Surrogate-model predictions

## zircon-type O₄SiZr, silicon vacancy defect complexed with the potassium interstitial (Vac_Si–Kᵢ)
ML-DFT-HSE06 results
remark: shallow levels aren't counted
ε(1+/0) − Ev: 1.68 eV

## BN [F-43m], Mn on B's site next to interstitial Cu
ML-predicted DFT-HSE06 results
remark: shallow levels aren't counted
ε(1+/0) − Ev: 2.5 eV

## 4H-CSi, chlorine substitutional on carbon complexed with a niobium substitutional on carbon (ClC–NbC)
ML-predicted DFT-HSE06 results
remark: shallow levels aren't counted
ε(0/1-) − Ev: 2.96 eV

## HfSiO4 [I41/amd], La on Hf's site next to a vacancy of O
ML-estimated DFT-HSE06 results
remark: shallow levels aren't counted
ε(1+/1-) − Ev: 3.8 eV

## GaInO₄Zn [P2/m, #10], manganese substitutional on indium complexed with a silicon substitutional on indium (MnIn–SiIn), ordered arrangement of the alloy atoms
ML-predicted DFT-HSE06 results
remark: shallow levels aren't counted
ε(2+/1+) − Ev: 0.67 eV

## HfZrO4 [Pc], Na on Hf's site next to Si on Zr's site, an ordered alloy
ML-DFT-HSE06 results
remark: shallow levels aren't counted
ε(0/1-) − Ev: 1.13 eV

## GaN, yttrium substitutional on gallium complexed with the carbon interstitial (Y_Ga–Cᵢ)
surrogate DFT-HSE06 results
remark: shallow levels aren't counted
ε(2+/1+) − Ev: 1.18 eV

## Si, carbon interstitial complexed with the lithium interstitial (Cᵢ–Liᵢ)
ML-predicted DFT-HSE06 results
remark: shallow levels aren't counted
ε(1+/0) − Ev: 0.52 eV

## θ-Al2O3 [C2/m], vacancy of Al next to interstitial Cr
ML-estimated DFT-HSE06 results
remark: shallow levels aren't counted
ε(0/1-) − Ev: 2.5 eV

## monoclinic HfO₂ [P2₁/c, #14], sodium substitutional on hafnium complexed with a hafnium vacancy defect (NaHf–VHf)
surrogate DFT-HSE06 results
remark: shallow levels aren't counted
ε(1-/3-) − Ev: 1.88 eV

## CaF2 [Fm-3m], P on Ca's site next to interstitial F
ML-DFT-HSE06 results
remark: shallow levels aren't counted
ε(0/2-) − Ev: 6.87 eV

## wurtzite AlN [P63mc], Li on Al's site next to interstitial Na
ML-DFT-HSE06 results
remark: shallow levels aren't counted
ε(1+/0) − Ev: 0.56 eV

## InP, rhenium substitutional on indium complexed with the nitrogen interstitial (Re_In–Nᵢ)
ML-predicted DFT-HSE06 results
remark: shallow levels aren't counted
ε(1+/0) − Ev: 1.05 eV

## ceria (CeO2) [Fm-3m], F on O's site next to La on Ce's site
estimated DFT-HSE06 results
remark: shallow levels aren't counted
ε(1+/0) − Ev: 0.51 eV

## molybdenite (MoS₂) [P6₃/mmc, #194], magnesium substitutional on molybdenum complexed with a molybdenum vacancy defect (MgMo–VMo)
ML-predicted DFT-HSE06 results
remark: shallow levels aren't counted
ε(2-/3-) − Ev: 1.23 eV

## bixbyite In2O3 [Ia-3], W on In's site next to interstitial vanadium (V, which isn't a vacancy)
ML-estimated DFT-HSE06 results
remark: shallow levels aren't counted
ε(3+/2+) − Ev: 2.25 eV